Estimates, from a fitted model

Columns: ML-estimated atomic volume Ω [Å³ per atom]; ML-estimated thermal conductivity [W m⁻¹ K⁻¹]; ML-estimated bulk modulus [GPa]; ML-estimated shear modulus [GPa]; ML-estimated characteristic Debye temperature [kelvin]
KBW₂O₈ (space group P2/c, No. 13) = 13.4, 2.3, 66, 33.1, 311
BaSbS = 32, 1.2, 37.0, 20.0, 199
SrSbNO₂ = 16.2, 2.5, 61, 34.4, 311
Gd₂Te₀.₁O₂.₉ = 15.8, 3.4, 133, 57, 358
BPPb₄Se₈ = 26, 0.46, 29.4, 11.8, 142
Sr₉Cd₄Cu₂O₁₄ (space group C2/m, No. 12) = 15.8, 1.7, 97, 44.1, 355
Sr₃Fe₄Ge₃SO₁₂ = 14.6, 1.7, 91, 37.9, 387
Zn2Ag3B5F22 = 12.4, 1.0, 31.1, 12.2, 249
Ta₆HI₁₁ = 32, 1.3, 19.6, 10.3, 114
TaP2Br4O16 = 15.5, 1.8, 23.9, 16.3, 251
SiHg₂Te₄ = 31, 0.63, 31.3, 14.6, 144
Na₂HgBi₂Se₄S = 27, 0.42, 32.7, 14.2, 165
LaDy₄GaS₉ = 22, 1.0, 77, 34.6, 287
GaNaC₄O₄ = 14.8, 3.1, 34.0, 13.6, 318
CsCeP₂S₅.₈₂O₀.₁₈ = 27, 0.9, 22.3, 11.8, 199
Dy₂CrAs₃ = 21, 2.1, 89, 51, 284
As₂Ir₂La = 18.4, 10, 151, 61, 264
K4MoS5 = 29, 1.3, 18.6, 8.2, 200
Rb2NaTaTe4 = 39, 0.57, 12.4, 5.3, 107
CeB₂Co₂C (space group I4/mmm, No. 139) = 11.1, 11, 183, 91, 498
ZnH6F2O3 = 8.6, 1.8, 30.8, 15.1, 378
K₃Cu₂₀O₁₃ = 14.0, 1.7, 68, 14.1, 215
Cu₁₀Te₄F₃ = 16.2, 2.5, 69, 18.3, 187
Ti2TeC (space group P63/mmc) = 15.1, 20, 145, 85, 481